Surrogate-model predictions (not calculations):

[ML-DFT-r2SCAN] amorphous Al0.84Zr0.09Hf0.07O1.58 (remark: a learned potential made the glass): static relative permittivity εr = 10.6
[ML-DFT-PBEsol] In7Si8V2 in #221: room-temperature resistivity = 68 μΩ cm
[ML-r2SCAN+U] NiN2TeO8 in P21/m: electron effective mass = 5.7 mₑ
[ML-r2SCAN+rVV10] Cr(110) on LaGaO3(100) (orthorhombic perovskite structure) (remark: this method failed a lab check): work of separation = 2.48 J m⁻²
[ML-r2SCAN with HSE06's shift] amorphous Si0.46Zr0.2La0.18Al0.16O1.83 (remark: a learned potential made the glass; this method failed a lab check): estimated Tauc band gap = 5.91 eV
[ML-r2SCAN+rVV10 with HSE06 band edges] MgCN2(01-12)/hexagonal CdSe(10-10) heterojunction: Ev(film) - Ev(substrate) = -0.66 eV
[ML-DFT-r2SCAN] FeZn in #166, (0001) surface: E_vac − EF = 4.36 eV
[ML-r2SCAN+rVV10] bilayer VThSe4 (remark: this method failed a lab check): work of separation = 0.313 J m⁻²
[ML-DFT-r2SCAN] Fe8Mn2Ga in C2/m, (50-1) surface: surface energy σ = 2.17 J m⁻²
[ML-r2SCAN+rVV10] Sr3SbBr3 in I4132: shear modulus μ = 12.1 GPa
[ML-DFT-r2SCAN] LaBeCH in #186, (10-10) surface: E_vac − E_VBM = 3.12 eV
[ML-DFT-r2SCAN] Hf6HBi2 in P-62m, neutral H vacancy, H-rich: ΔEf = 1.62 eV
[ML-r2SCAN with HSE06's shift] amorphous Hf94Al6 oxynitride with 56% N (remark: a learned potential made the glass; this method failed a lab check): estimated Tauc band gap = 3.14 eV
[an ML model of a calculation of effective masses (r2SCAN on HSE06's structure, without spin-orbit coupling)] CaFe2O4-type BaGd2O4: direction-averaged hole mass = 4.2 mₑ
[ML-DFT-HSE06] AgAu3K4 in #25: estimated band-gap energy = 0.00 eV
[ML-DFT-r2SCAN] BeGa2N4Si in #121: r2SCAN high-frequency relative permittivity = 4.84